# Approximate values from a learned model for real and hypothetical materials (not calculations)

[an ML model of a dielectric-dependent hybrid+SOC] AgNbO3–LaScO3 heterointerface, coherently strained to (001)-oriented BiScO3 (remark: this method failed a lab check): CBO (LaScO3 relative to AgNbO3) = 3.08 eV